Estimates, from a fitted model

ML-estimated band gap [eV]:
Al<sub>0.512</sub>C<sub>0.128</sub>In<sub>0.13</sub>Ga<sub>0.23</sub>N: 3.92
CuBr1.8Cl0.2: 1.59
Al<sub>3.1</sub>In<sub>0.9</sub>Sb<sub>3</sub>As: 1.41
Ir0.36Mn7.64O12: 1.58
K<sub>3</sub>InTe<sub>3</sub>: 2.19
CsPbI<sub>1.06</sub>Br<sub>1.94</sub>: 2.22
Cs2SnI4.4Cl1.6: 1.60
CsTi<sub>0.86</sub>W<sub>1.14</sub>O<sub>6</sub>: 3.21